Predictions of a model fitted to DFT (not simulated directly)

## Cu2Au7 in P-31m, no. 162
ML-r²SCAN results
Debye temperature: 157 K

## VGeP in C2/m, no. 12
ML-r²SCAN results
Debye temperature: 606 K

## La4TcSe3 in I4/mmm, no. 139
ML-r²SCAN results
Debye temperature: 244 K

## Sc5IrAl4 in P4/mmm
ML-r²SCAN results
Debye temperature: 385 K

## Ge11H13N2O5PZn in P21
ML-r2SCAN+rVV10 results
Debye temperature: 244 K

## NiSn2O5 in Pbam, no. 55
ML-r2SCAN+U results
Debye temperature: 482 K

## Hf3SnC2 in P63/mmc
ML-r²SCAN results
Debye temperature: 415 K

## MnNb12CuSiPd in P-4m2, no. 115
ML-r²SCAN results
Debye temperature: 381 K

## Cu7ZnAs2 in I4/mmm, no. 139
ML-r²SCAN results
Debye temperature: 291 K

## Ca2Co3Ir2B4 in I4/mmm, no. 139
ML-r²SCAN results
Debye temperature: 471 K

## Mn2Co3B6Ru3 in P4/mmm
ML-r²SCAN results
Debye temperature: 635 K

## HgYTeSe in R3m, no. 160
ML-r2SCAN+rVV10 results
Debye temperature: 142 K

## BaSr2Zn4 in Immm, no. 71
ML-r²SCAN results
Debye temperature: 154 K

## In4PbBi3 in I4/mcm, no. 140
ML-r2SCAN+rVV10 results
Debye temperature: 118 K

## MgAlCrS4 in Imma, no. 74
ML-r²SCAN results
Debye temperature: 459 K

## Cs2Cd6Te7 in P42nm, no. 102
ML-r2SCAN+rVV10 results
Debye temperature: 142 K

## Sn2BiMo9N3 in Cmmm, no. 65
ML-r²SCAN results
Debye temperature: 353 K

## RbGa2F7 in Pna21, no. 33
ML-r2SCAN+rVV10 results
Debye temperature: 345 K

## Y16MnZn in Cmm2, no. 35
ML-r²SCAN results
Debye temperature: 239 K

## ordered MgGa0.5Al0.5 in P4/mmm, no. 123
ML-r²SCAN results
Debye temperature: 405 K

## DyAgGe in P63mc
ML-r²SCAN results
Debye temperature: 284 K

## Sc2Pt9Bi in P4/mmm, no. 123
ML-r²SCAN results
Debye temperature: 268 K

## Sc3Pt2Si4 in C2/m
ML-r²SCAN results
Debye temperature: 392 K

## Ca3Ga4O9 in Cmm2, no. 35
ML-r²SCAN results
Debye temperature: 456 K